Estimates for ideal, clean interfaces

Pm-3m HoTl(111) on Pm-3m HfRu(111) | ML-estimated r2SCAN+rVV10 | work of separation 3.49 J/m²
YB2 (10-11)/PbI2 (0001) interface | ML-estimated r2SCAN+rVV10 (remark: this method failed a lab check: work of separation) | work of separation 0.58 J/m²
Pm-3m CsBr(110) on Pnma GeS(100) | ML-estimated r2SCAN+rVV10 | work of separation 0.29 J/m²
Pnma HfSi(110) on I-42d AgAlS2(110) | ML-estimated r2SCAN+rVV10 (remark: this method failed a lab check: work of separation) | work of separation 1.45 J/m²